# Surrogate-model predictions

ML-r2SCAN run on Ru3O5(OH) (I-4) finished: plasma frequency = 1.91 eV
ML-r2SCAN run on Cr2Fe2BiAs7 (#11) finished: plasma frequency = 1.78 eV
ML-r2SCAN run on La12AlGa3Ir4 (#2) finished: plasma frequency = 1.67 eV
ML-r2SCAN run on ZnPtAuIn (#183) finished: plasma frequency = 7.02 eV
ML-r2SCAN run on Sc2Rh3InSi4 (P-4m2) finished: plasma frequency = 4.38 eV
ML-r2SCAN run on Ca4Mg3Zn (P4/mmm) finished: plasma frequency = 5.22 eV
ML-r²SCAN, from the Fermi surface run on Ca3Cu2Zn (#123) finished: average plasma frequency = 5.84 eV
ML-r2SCAN run on MnNb3Cu4 (I4/mmm) finished: plasma frequency = 3.73 eV